Estimated by a model fitted to DFT

Calculations on CuZn(110) on top of LiYF₄(112) (scheelite structure) with surrogate r2SCAN+rVV10 (remark: this method failed a lab check: a work of adhesion's change between two substrates) yield a work of interfacial separation per unit area of 0.36 J m⁻².
With surrogate r2SCAN+rVV10, we obtain for a PrMg(100)/TiB(210) junction an interface separation energy of 2.46 J m⁻².
With surrogate r2SCAN+rVV10, we obtain for a BaHI(001)/Ho₂O₃(100) junction an interface separation energy of 0.41 J m⁻².
Calculations on a PdAs₂(100)/TiPtSn(100) junction with surrogate r2SCAN+rVV10 (remark: this method failed a lab check: work of separation) yield an interface separation energy of 2.43 J m⁻².
With surrogate r2SCAN+rVV10, we obtain for P63/mmc Ru(0001) on Fm-3m Pd(110) an interface separation energy of 3.96 J m⁻².
Calculations on CoAl(110) on top of TeO₂(101) (paratellurite structure) with surrogate r2SCAN+rVV10 (remark: this method failed a lab check: a work of adhesion's change between two substrates) yield a work of interfacial separation per unit area of 1.75 J m⁻².
Calculations on P63/mmc ZrNi3(10-10) on I41/amd Sn(100) with surrogate r2SCAN+rVV10 yield an interface separation energy of 2.89 J m⁻².
Calculations on a VB(111)/LiTl(100) junction with surrogate r2SCAN+rVV10 yield an interface separation energy of 2.02 J m⁻².
Calculations on a RbLuS₂(0001)/NaCl(100) junction with surrogate r2SCAN+rVV10 yield an interface separation energy of 0.13 J m⁻².
With surrogate r2SCAN+rVV10, we obtain for Pb(111) on top of Mo₂N(101) (anti-anatase structure) (remark: this method has passed no lab check, and failed one on pairs that react) a work of interfacial separation per unit area of 1.7 J m⁻².
With surrogate r2SCAN+rVV10, we obtain for I-43m Pd16S7(110) on R-3m KBiS2(10-14) (remark: this method failed a lab check: work of separation) an interface separation energy of 1.28 J m⁻².
With surrogate r2SCAN+rVV10, we obtain for a Dy(0001)/InSiTe₃(0001) junction (remark: this method failed a lab check: work of separation) an interface separation energy of 1.94 J m⁻².